Surrogate-model predictions

Formula; Theory; Remark; Work of separation [J/m²]
Os(0001) on a SnO(001) (litharge structure) substrate; surrogate r2SCAN+rVV10; this method failed a lab check: a work of adhesion's change between two substrates; 1.72
film of NdMg2(111) on NbC(100); surrogate r2SCAN+rVV10; -; 2.15
film of IrO2(100) on CaO(100); surrogate r2SCAN+rVV10; this method failed a lab check: work of separation; 0.98
film of MgAs4(100) on ZnGeN2(010); surrogate r2SCAN+rVV10; -; 0.95
I4/mmm Y2BiO2(001) on Pm-3m Rb3AuO(100); surrogate r2SCAN+rVV10; this method failed a lab check: work of separation; 0.84
film of LaCu2(0001) on InP(111)B; surrogate r2SCAN+rVV10; this method failed a lab check: work of separation; 2.73
film of NiSb(10-11) on monoclinic Al2O3(100); surrogate r2SCAN+rVV10; this method failed a lab check: work of separation; 0.84
film of ThP(100) on RbPrSe2(10-11); surrogate r2SCAN+rVV10; this method failed a lab check: work of separation; 0.5